Surrogate-model predictions

Crystal & Symmetry & System & Theory & Remark & Result \\
\hline
β-gallium oxide & C2/m & Cd_Ga–Hf_Ga pair & ML-estimated DFT-HSE06 & shallow levels aren't counted & (+1/0) charge transition level above the VBM 0.56 eV \\
theta-Al2O3 & C2/m & Fe on Al's site next to interstitial Cr & ML-DFT-HSE06 & shallow levels aren't counted & (+1/0) charge transition level above the VBM 3.55 eV \\
4H-silicon carbide & - & Br_Si–V_C pair & ML-estimated DFT-HSE06 & shallow levels aren't counted & (+3/+2) charge transition level above the VBM 0.45 eV \\
monoclinic hafnium oxide & - & Be_Hf–P_Hf pair & ML-DFT-HSE06 & shallow levels aren't counted & (−3/−5) charge transition level above the VBM 5.48 eV \\
monoclinic zirconia & - & W_Zr–Hᵢ pair & ML-estimated DFT-HSE06 & shallow levels aren't counted & (−2/−3) charge transition level above the VBM 5.14 eV \\
aluminum nitride & - & Fe_Al–Mo_Al pair & estimated DFT-HSE06 & shallow levels aren't counted & (+2/+1) charge transition level above the VBM 1.9 eV \\
gallium nitride & - & Ge_Ga–Oᵢ pair & ML-estimated DFT-HSE06 & shallow levels aren't counted & (+1/−1) charge transition level above the VBM 2.19 eV \\
h-boron nitride & P6₃/mmc & Fe_B–Hf_B pair & ML-estimated DFT-HSE06 & shallow levels aren't counted & (+1/0) charge transition level above the VBM 2.2 eV \\